Estimates, from a fitted model

For each compound: ML-estimated band gap [eV]; ML-estimated formation energy [eV/atom]; ML-estimated Young modulus [gigapascals]; ML-estimated Debye temperature θ_D [K]
Be1 P2 Sn1 is 1.63 -0.28 130 441
LaCl2.98Br0.02 is 6.86 -2.8 42 237
Ag3 O10 P3 Pb1 is 3.24 -1.8 59 283
Eu3Fe4.94In0.06O12 is 2.00 -2.4 160 449
HoNi0.8648Ru0.0552Sb is 0.28 -0.9 140 304
CoNiP2O7 is 4.00 -2.1 140 542
O17 Rb2 Sb1 Se2 V3 is 2.48 -1.8 53 305
Al1 Cl2 K1 Ni2 O3 is 3.52 -1.9 57 313
Br5 Cl1 Cs2 Sn2 is 1.94 -1.4 23 139
Sr0.7Zn0.3SnS2 is 2.05 -1.2 52 234
Br2 Ca1 H8 S4 is 4.02 -0.61 16 208
In0.67Ga0.33NO0.052 is 1.57 -0.33 180 445
HgIn1.92Bi0.08Te4 is 0.93 -0.33 36 150
Er1 K6 P3 is 1.13 -0.63 24 215
P2 Te3 is 1.03 0.04 44 176
tetragonal Zr0.05Sn0.95O2 (P4_2/mnm) is 3.93 -2.1 260 557